Crystal; Space group; Case; Functional; Remark; Result
a-ZrO2 with a crystalline Ti3Nb metal gate; -; -; ML-DFT-r2SCAN; "a learned potential made the glass; this method failed a lab check"; effective work function 3.60 eV
In10Ag5Se4S6N5; I-4m2, #119; -; ML-r²SCAN+rVV10; -; mean lattice thermal conductivity with one isotope of each element at 300 K by the Boltzmann equation in r2SCAN 0.97 W/(m K)
Hf0.57Y0.43O1.046N0.492 glass; -; -; ML-r²SCAN+rVV10; a learned potential made the glass; Young's modulus 133 GPa
Ta0.83Al0.09Mg0.08O1.074N0.81 glass; -; -; ML-r²SCAN with HSE06's shift; "a learned potential made the glass; this method failed a lab check"; estimated Tauc gap 3.33 eV
hexagonal Pd2Ge(10-10)/tetragonal SnS2(110) stack, fit 4; -; -; ML-r²SCAN+rVV10 with HSE06 band edges; this method failed a lab check; electron barrier 0.01 eV
Gd4OsCl4; C2/c, #15; -; ML-r²SCAN+rVV10; -; hole mass 2.19 m_e
27.6Ta2O5–21.3Al2O3–42.5HfO2–8.7La2O3 glass (mol%); -; -; ML-r²SCAN+rVV10; a learned potential made the glass; formation energy -3.35 eV/atom
Cr2Nb11Se8; Pnnm, #58; -; ML-DFT-r2SCAN; -; shear modulus 52 GPa
(101)-oriented CsLaF4 surface; Pnma, #62; from the bulk band edges; ML-DFT-HSE06; -; ionization energy 8.62 eV
61.1SiO2–30.6La2O3–8.3P2O5 glass (mol%); -; -; ML-r²SCAN+rVV10; a learned potential made the glass; Young's modulus 70 GPa
(20-21)-oriented RbScTe2 surface; P6_3/mmc, #194; -; ML-r²SCAN+rVV10; -; surface energy 0.46 J/m²
(110)-oriented Ba2TaMoO6 surface; Fm-3m, #225; from the bulk band edges; ML-DFT-HSE06; -; ionization energy 4.77 eV
LiZrFe3W3Au4; C2/m, #12; -; ML-DFT-r2SCAN; -; bulk modulus 156 GPa
Sb2Te2Se; R-3m, #166; -; ML-DFT-r2SCAN; -; electronic permittivity by r2SCAN 28.1
monolayer MoS2 contacted by Zn(10-10); -; -; ML-r²SCAN+rVV10 with HSE06 band edges; this method failed a lab check; electron barrier 0.47 eV
Zr2AlSi2; Immm; (112) surface; ML-DFT-r2SCAN; -; work function 4.19 eV
CePdZn; P-62m; -; ML-DFT-r2SCAN; -; phonon-limited resistivity at 300 K 69 μΩ cm
interface of InP with In0.5Al0.5As0.3125P0.6875 on InP(001); -; -; ML-HSE06 + spin-orbit coupling; this method failed a lab check; hole barrier from the first layer into the second -0.01 eV
Mg3BeCd3SO6; Cm; -; ML-DFT-r2SCAN; -; electron effective mass 0.32 electron masses
a-Sr0.6Ta0.4O1.6/monolayer WS2; -; -; ML-r²SCAN with hybrid band edges; "a learned potential made the glass; this method failed a lab check"; electron barrier 3.11 eV
La2Hf2ZrNi30Pt; P2_1, #4; -; ML-DFT-r2SCAN; -; estimated band gap 0.00 eV
Sc2SiAsSe; P-6m2, #187; -; ML-DFT-PBEsol; -; phonon-limited resistivity at 300 K 24.5 μΩ cm
La2MgZnS5; Cmc2_1, #36; V_Zn; ML-DFT-HSE06; further charges may be stable; transition level above valence band (0/-1) 0.76 eV
Pr4Cu3Bi8; P-42m, #111; -; ML-DFT-r2SCAN; -; formation energy -0.62 eV per atom